Estimates, from a fitted model

Table. ML-estimated characteristic Debye temperature [kelvin].
RhMnGd3O6 (R-3c) | 352
Mo5GeB2 | 484
La0.96Ce0.04Sn3 | 206
Dy5(SnSb)2 | 224
IrAl3Eu2 | 244
Cu3Ba6Te3P2O23 | 329
WTiV (Im-3m) | 338
Bi0.04Pb1.96Pd | 152